Estimates from a network trained on simulations for real and hypothetical materials (not calculations)

FeGa4 [Im-3m, no. 229], (110)-oriented surface; ML-RPBE; RPBE ΔE_ads(*N): 0.49 eV
Cu3V4B12 [Im-3], (110) surface; ML-RPBE; RPBE ΔE_ads(*O): -1.09 eV
ZrTiSi4 [Amm2, no. 38], (100)-oriented surface; ML-r2SCAN; ΔE_F* (r2SCAN): -1.97 eV
CaCu2Ge2 [I4/mmm, no. 139], (103)-oriented surface; ML-RPBE; RPBE ΔE_ads(*N): 0.55 eV
InAlTe3 [Cc, no. 9], (011)-oriented surface; ML-RPBE; RPBE ΔE_ads(*H): 0.46 eV
HfNbC2 [R-3m, no. 166], (10-14)-oriented surface; ML-RPBE; RPBE ΔE_ads(*H): 0.05 eV
Pd2SiP [Pbca], (100) surface; ML-RPBE; RPBE ΔE_ads(*Cl): -0.64 eV
BiPdTe [P213], (100) surface; ML-RPBE; DFT-RPBE CO adsorption energy: -0.33 eV